Surrogate-model predictions for real and hypothetical materials.

aluminium, dilute Cu solute
functional: ML-r²SCAN
enthalpy of solution from the pure element: -0.09 eV

CuTiTe2(001) surface in I-42d, no. 122, from the bulk band edges
functional: ML-HSE
valence band maximum below the vacuum level: 5.27 eV